YNi3 on Ge(001) / ML-r²SCAN with HSE06 band edges (remark: this method failed a lab check) / Schottky barrier height for electrons 0.29 eV
NaInAl2As2Se2 (space group Pmc21) / ML-DFT-HSE06 / estimated energy band gap 2.01 eV